Estimates for ideal, clean interfaces

P6/mmm NbAu$_2$ (10$\bar{1}$0) deposited on Immm Li$_2$PdO$_2$ (011) by estimated r2SCAN+rVV10 (remark: this method failed a lab check: work of separation) => ideal work of separation 2.99 J m⁻²